# Neural-network predictions for real and hypothetical materials

With ML-DFT (r2SCAN), we obtain for a neutral missing S atom (v$_\text{S}$) in Ti$_{24}$S$_{25}$ (space group C2) (S-rich chemical potentials) a ΔE$_{f}$ of 3.87 eV. With ML-DFT (r2SCAN), we obtain for a neutral missing Pb atom (v$_\text{Pb}$) in CsPb$_{12}$ (space group I4/mmm) (Pb-rich chemical potentials) a ΔE$_{f}$ of 0.34 eV. With ML-DFT (r2SCAN), we obtain for a neutral missing O atom (v$_\text{O}$) in LaCu$_{3}$Nb$_{4}$O$_{12}$ (space group Im$\bar{3}$) (O-rich chemical potentials) a ΔE$_{f}$ of 5.27 eV. Calculations on a neutral missing O atom (v$_\text{O}$) in TiMnO$_{3}$ (space group R$\bar{3}$) (O-rich chemical potentials) with ML-DFT (r2SCAN) yield a ΔE$_{f}$ of 5.81 eV. Calculations on a neutral missing O atom (Va$_\text{O}$) in KMg$_{2}$V$_{4}$Ti$_{8}$O$_{24}$ (space group C2/m) (O-rich chemical potentials) with ML-DFT (r2SCAN) yield a ΔE$_{f}$ of 5.52 eV. With ML-r2SCAN+rVV10, we obtain for a neutral P vacancy in PS (space group P63/mmc) (P-rich) a ΔE$_{f}$ of 0.68 eV. Calculations on a neutral missing Pr atom (v$_\text{Pr}$) in Pr$_{2}$MgPd$_{2}$ (space group P4/mbm) (Pr-rich chemical potentials) with ML-DFT (PBEsol) yield a ΔE$_{f}$ of 2.79 eV. Calculations on a neutral missing N atom (v$_\text{N}$) in GeTaN$_{3}$ (space group C2/m) (N-rich chemical potentials) with ML-DFT (r2SCAN) yield a ΔE$_{f}$ of 1.49 eV. Calculations on a neutral missing O atom (v$_\text{O}$) in As$_{2}$Mo$_{2}$O$_{11}$ (space group Pmn2$_{1}$) (O-rich chemical potentials) with ML-DFT (r2SCAN) yield a ΔE$_{f}$ of 1.73 eV. With ML-DFT (r2SCAN), we obtain for a neutral missing N atom (v$_\text{N}$) in CdTh$_{6}$N$_{4}$ (space group Cmcm) (N-rich chemical potentials) a ΔE$_{f}$ of 3.84 eV. Calculations on a neutral N vacancy in Ca5MgN (space group Immm) (N-rich) with ML-DFT (r2SCAN) yield a ΔE$_{f}$ of 2.92 eV. Calculations on a neutral missing Pd atom (v$_\text{Pd}$) in NaPd$_{3}$Zn$_{2}$ (space group Imm2) (Pd-rich chemical potentials) with ML-DFT (r2SCAN) yield a ΔE$_{f}$ of 1.26 eV.